Estimates from a network trained on simulations for possibly hypothetical materials.

## K5ScCuSb3Se6 (P-1)
ML-r2SCAN+rVV10 results
remark: without LO-TO splitting
top optical phonon: 257 cm⁻¹